Rough figures, taken from calculations and perturbed at random

## alpha-Al₂O₃ in No. 167, defect pair of Ca on the Al site and F on the O site
approximate HSE06 hybrid DFT results
binding energy for Ca_Al⁻¹ + F_O⁺¹ ⇌ (Ca_Al-F_O)⁰ (positive if bound): 0.88 eV

## monoclinic Ga₂O₃, defect pair of Hf on the Ga site and a native O interstitial
approximate HSE06 hybrid DFT results
binding energy for neutral defects (positive if bound): 2.07 eV

## W in No. 229, Bᵢ diffusion, bcc
approximate r2SCAN meta-GGA results
migration energy (Em) for three-dimensional transport: 1.51 eV

## 2H-MoS₂ in No. 194, defect pair of C on the S site and a missing Mo atom
approximate HSE06 hybrid DFT results
remark: C_S–v_Mo(-2) can rearrange into a lower defect; C_S–v_Mo can rearrange into a lower defect
binding energy for C_S⁻¹ + V_Mo⁻¹ ⇌ (C_S-V_Mo)⁻² (positive if bound): 1.22 eV

## zircon (O₄SiZr), defect pair of Al on the Si site and P on the Si site
approximate HSE06 hybrid DFT results
remark: some electrons of P_Si(-3) may be the host's own
binding energy for Fermi level at the host's own trapped electron's level (positive if bound): -0.61 eV

## zinc-blende CdTe in No. 216, defect pair of As on the Te site and As on the Te site
approximate HSE06 hybrid DFT results
remark: a lower state of As_Te–As_Te(-1) may be missing
binding energy for As_Te⁻¹ + As_Te⁰ ⇌ (As_Te-As_Te)⁻¹ (positive if bound): -0.29 eV

## cubic O₃Y₂, defect pair of Hf on the Y site and the H interstitial
approximate HSE06 hybrid DFT results
E(−1/0) - E_VBM: 5.44 eV

## m-O₂Zr, defect pair of N on the O site and the H interstitial
approximate HSE06 hybrid DFT results
E(−2/0) - E_VBM: 4.4 eV

## La₂O₃ in No. 164, Sbᵢ diffusion, hexagonal, singly negative
approximate r2SCAN meta-GGA results
energy barrier for migration within the (0 0 1) plane: 0.39 eV

## baddeleyite-type HfO₂, defect pair of C on the O site and In on the Hf site
approximate HSE06 hybrid DFT results
binding energy for C_O⁻² + In_Hf⁻¹ ⇌ (C_O-In_Hf)⁻³ (positive if bound): -0.4 eV

## ZnTe in F-43m, Ni migration by the interstitial mechanism, zinc-blende, charge +1, unpaired electrons: 1
approximate r2SCAN meta-GGA results
remark: By the program's test, r2SCAN's top is a crossing of two electronic states, and not a smooth saddle
migration energy (Em) for three-dimensional transport: 0.28 eV

## WSe2 in P63/mmc, Br migration by the interstitial mechanism, bulk 2H, charge -1
approximate r2SCAN meta-GGA results
remark: r2SCAN's barrier changed by -0.36 eV from the smaller supercell to the larger, so it may not be converged in the cell's size
energy barrier for migration within the (0 0 1) plane: 1.6 eV

## alpha-quartz SiO2 in P3221, Ga on Si's site next to interstitial Li
approximate HSE06 hybrid DFT results
remark: Ga_Si–Li_i can rearrange into a lower defect
binding energy for Ga_Si⁰ + Liᵢ⁺¹ ⇌ (Ga_Si-Liᵢ)⁺¹ (positive if bound): 0.17 eV

## ordered Hf₀.₅Zr₀.₅O₂ in No. 7, defect pair of F on the O site and a missing Zr atom, ordered arrangement of the alloy atoms
approximate HSE06 hybrid DFT results
remark: F_O–v_Zr(+1) can rearrange into a lower defect; the host may rearrange around F_O–v_Zr(+1); the host may rearrange around F_O–v_Zr(0); F_O–v_Zr can rearrange into a lower defect
E(0/+1) - E_VBM: 1.34 eV

## C in Fd-3m, As on C's site next to S on C's site
approximate HSE06 hybrid DFT results
remark: As_C–S_C(+3) may not be converged
E(+2/+3) - E_VBM: 0.27 eV

## rutile O₂Sn in No. 136, defect pair of Ga on the Sn site and the H interstitial
approximate HSE06 hybrid DFT results
binding energy for p-type limit, EF = Ev (positive if bound): 0.04 eV

## c-BN, defect pair of a missing B atom and the H interstitial
approximate HSE06 hybrid DFT results
binding energy for V_B⁰ + Hᵢ⁺¹ ⇌ (V_B-Hᵢ)⁺¹ (positive if bound): 3.35 eV

## tungstenite (S₂W) in No. 194, defect pair of Mo on the W site and a missing S atom
approximate HSE06 hybrid DFT results
binding energy for neutral defects (positive if bound): -0.16 eV

## bixbyite In2O3 in Ia-3, C on O's site next to W on In's site
approximate HSE06 hybrid DFT results
remark: C_O–W_In(+5) has rearranged away from the named sites; the host may rearrange around C_O–W_In(+5); C_O–W_In(+5) may not be converged; a level of C_O–W_In may be missing
E(+3/+5) - E_VBM: 1.33 eV

## zinc-blende AlAs in No. 216, defect pair of Te on the As site and a missing Al atom
approximate HSE06 hybrid DFT results
E(−2/−1) - E_VBM: 1.68 eV

## CaF₂ in No. 225, Auᵢ diffusion, fluorite-type, singly negative
approximate r2SCAN meta-GGA results
remark: In r2SCAN a form with the displaced host atom further from the guest, or the host further rearranged, lies up to 0.6 eV below the lowest compact form; The lowest form's or the saddle's largest moves, in the smaller cell and then in HSE06, add up to over 0.8 Å, so HSE06's value is less sure
energy barrier for migration within the (1 1 1) plane: 0.22 eV

## 2H-AlN, defect pair of Hf on the Al site and O on the N site
approximate HSE06 hybrid DFT results
binding energy for Hf_Al⁰ + O_N⁰ ⇌ (Hf_Al-O_N)⁰ (positive if bound): 1.35 eV

## wurtzite GaN in No. 186, defect pair of Fe on the Ga site and Sc on the Ga site
approximate HSE06 hybrid DFT results
E(−1/0) - E_VBM: 2.11 eV

## GaInO₄Zn in No. 10, defect pair of a Ga-on-Zn antisite defect and Hf on the In site, ordered arrangement of the alloy atoms
approximate HSE06 hybrid DFT results
binding energy for neutral defects (positive if bound): -0.3 eV